Estimates, from a fitted model

# ML-estimated band gap [eV]; ML-estimated volume per atom [Å³]; ML-estimated bulk modulus B [GPa]; ML-estimated room-temperature thermal conductivity [W/(m K)]
Tm0.5Lu1.5O3 (P63/mmc, No. 194) | 5.39 14.1 153 6.9
SrZrWO6 | 3.64 13.7 113 2.84
Fe2Hg(BS3)2 | 1.57 18.1 53 2.12
BaSmCl5 | 6.34 27 33.9 0.84
CsHf1.18W0.82O6 | 3.52 15.8 101 1.80
Ag0.06Na1.94Ga2SnS6 | 2.72 24 25.4 1.28
NaBr0.4Cl0.6 | 7.40 24 23.7 2.71
Nd2MnTiS6 | 0.73 21 74 1.07
Bi0.97Sb0.03Se3 | 0.85 27 25.9 0.75
Bi1.47Sb0.53Se3 | 0.67 28 38.5 0.62
AgGe3SbP2Se12 | 1.70 26 26.4 0.71
O3TbTl | 2.39 14.4 150 3.08
SrTa2Nb2O11 | 3.52 13.6 133 2.02
In1.8Cr0.2O3 | 3.06 12.5 181 5.2
Na2MgBr4 | 6.11 28 21.1 0.95
Mn0.7Zn0.3SiN2 | 3.71 10.8 191 7.8
Hf0.2La8Nb6.8S22 | 0.73 21 86 1.37
Sr2ZnRuO6 | 1.21 12.4 152 2.19
Ba3Eu2Te6 | 1.37 39 32.3 1.02
MgP2 | 2.12 22 51 7.2
Nd4NbRh3O13 | 1.66 12.5 170 1.92
Ba2SiSe2S2 | 3.38 28 34.7 0.90
thallium(III) selenide (Tl2Se3) | 1.08 28 22.2 0.54
LiAsCl6 | 2.82 24 12.9 1.39
In1.4Ga0.6HgSe4 | 1.62 27 35.6 0.96
Li0.5Cu1.5ZnSnS4 | 1.65 20 63 2.40
CsPb2Br2.5F2.5 | 4.15 26 22.5 0.390
VBi2NCl14 | 2.17 27 11.7 0.59
ZnNb2V2O11 | 2.35 13.4 107 1.95
Ba3La2O9W | 3.60 16.4 111 1.42
PdSe1.6S0.4 | 0.61 21 41.7 10.1
Pt0.25Pd0.75Se2 | 0.60 20 51 4.64